Machine-learning estimates, not calculations

ML-estimated r2SCAN+rVV10 predicts that R-3m LiPb(11-20) on Cmcm YGe(001) has a work of separation (WoS) of 1.09 J m-2.
ML-estimated r2SCAN+rVV10 predicts that a cubic Nb3Ge (111)/cubic Fe (111) stack has a work of separation (WoS) of 4.98 J m-2.
ML-estimated r2SCAN+rVV10 predicts that an orthorhombic Cr3C2 (100)/cubic LaMg2 (100) stack has a work of separation (WoS) of 2.67 J m-2.
ML-estimated r2SCAN+rVV10 gives a hexagonal CoSn (0001)/tetragonal Nb5Te4 (110) stack a work of separation (WoS) of 1.67 J m-2.
ML-estimated r2SCAN+rVV10 gives P63/mmc Ru(10-10) on P63/mmc LaSeF(10-10) (remark: this method failed a lab check: work of separation) a work of separation (WoS) of 0.83 J m-2.
ML-estimated r2SCAN+rVV10 gives Pbcn V2C(010) on Cmcm TiSi2(001) a work of separation (WoS) of 3.69 J m-2.
ML-estimated r2SCAN+rVV10 gives an orthorhombic ZrGe2 (010)/cubic BN (110) stack (remark: this method failed a lab check: work of separation) a work of separation (WoS) of 1.89 J m-2.
ML-estimated r2SCAN+rVV10 predicts that an orthorhombic Cu2CdSiSe4 (110)/hexagonal MnTe (10-10) stack has a work of separation (WoS) of 0.3 J m-2.
ML-estimated r2SCAN+rVV10 predicts that a W (100) [Im-3m]/tetragonal TbPO4 (110) stack (remark: this method failed a lab check: work of separation) has a work of separation (WoS) of 1.76 J m-2.
ML-estimated r2SCAN+rVV10 gives Pm-3m ScPd3(100) on I41/a SrMoO4(001) (remark: this method failed a lab check: work of separation) a work of separation (WoS) of 1.42 J m-2.
ML-estimated r2SCAN+rVV10 gives Cu3Au(111) on WSi2(110) (molybdenum disilicide structure) (remark: this method has passed no lab check, and failed one on pairs that react) an interfacial cleavage energy of 3.16 J m-2.
ML-estimated r2SCAN+rVV10 gives P63/mmc Ti(10-10) on Im-3m Nb(100) a work of separation (WoS) of 4.24 J m-2.